InTa₂N₂ (21-30) in P-3, #147 / ML-r2SCAN / surface energy: 1.47 J/m2
Cd₃Ni₂Au₃S₈ (10-12) in P-31m, #162 / ML-r2SCAN / work function: 5.46 eV